Estimates from a network trained on simulations (not first-principles results):

With ML-r²SCAN, we obtain for the YPd3/c-BN(110) metal-semiconductor junction an interfacial energy γ of 3.4 J/m^2.
With ML-r²SCAN, we obtain for the ZrAs/AlGaAs2(001) metal-semiconductor junction an interfacial energy γ of 0.9 J/m^2.
Calculations on Te45Se44As11 glass with ML-r2SCAN+rVV10 (remark: a learned potential made the glass) yield a volumetric mass density of 5.1 g/cm³.
Calculations on the (010) surface of Yb3Sn5 [P-1] with ML-r²SCAN yield an E_vac − EF of 3.8 eV.
Calculations on Te37Se33Ti30 glass with ML-r²SCAN (remark: a learned potential made the glass) yield a static relative permittivity εr of 26.
With ML-r²SCAN, we obtain for ScLiRbSi3Te6 [R3m] an incompressibility of 28 GPa.
With ML-r2SCAN+rVV10 with HSE06 band edges, we obtain for chlorine at the selenium position (ClSe) in Nb3YSe6 [P6322] (remark: further charges may be stable) a trap level Et − Ev (1+/0) of 0.7 eV.
Calculations on Se35Ge25Sb21Ga19 glass with ML-r2SCAN+D3 (remark: a learned potential made the glass) yield a per-atom formation energy of -0.2 eV atom⁻¹.
Calculations on amorphous SiO2/HfO2 with an oxide layer of 75% U and 25% Zr with ML-r²SCAN (remark: a learned potential made the glass; this method failed a lab check; the HfO2 is largely crystalline) yield a ΔVt of -0.20 V.
With ML-r2SCAN with HSE06 band edges, we obtain for the CoSn2/InGaP2(110) metal-semiconductor junction (remark: this method failed a lab check) an Ec − EF at the interface of 0.9 eV.
Calculations on V8MnAu3S16 [R3m] with ML-r²SCAN yield a predicted bandgap energy of 0.0 eV.
With ML-r²SCAN, we obtain for KRbMn2Tc2 [P63/mmc] a bare plasma frequency ωpl of 2.3 eV.
Calculations on the GaZn2AgS4(110) surface [Pmn21] with ML-r2SCAN+rVV10 yield an ionisation energy of 6.2 eV.
Calculations on Te55Ge23Sn22 glass with ML-r2SCAN with HSE06's shift (remark: a learned potential made the glass; this method failed a lab check) yield a predicted band gap energy by the Tauc method of 0.4 eV.
With ML-r2SCAN with HSE06 band edges, we obtain for a selenium vacancy (VSe) in SnZnBaSe4 [Ama2] (at the allowed chemical potentials that minimize its formation energy) (remark: further charges may be stable) a defect formation energy at mid-gap of 1.2 eV.
With ML-r2SCAN+rVV10 with HSE06 band edges, we obtain for a selenium vacancy (VSe) in zinc monoselenide [Pnnm] (at the allowed chemical potentials that minimize its formation energy) (remark: further charges may be stable) a defect formation energy at mid-gap of 2.1 eV.